Estimates, from a fitted model

For each compound: ML-estimated band gap [electronvolts]; ML-estimated modulus of rigidity [GPa]; ML-estimated melting point T_m [K]; ML-estimated static dielectric constant
Sn0.83V0.1426Cr0.0124S2 (P-3m1, #164) = 1.58 19.3 1000 16.4
Na2Hg6O7 = 2.32 17.8 870 9.5
CsLaRuO4 = 0.79 40.4 1500 20.2
Li6Si3Te2Se5O26 = 4.73 29.6 920 7.8
Al4B14S33Sr6 = 3.44 21.1 1100 9.7
Lu2Se3O12 = 4.96 27.0 1100 7.7
CuGa0.63In0.37Se2 = 1.34 26.3 1200 11.2
K2MnH9 (P-62m) = 3.65 12.2 590 5.8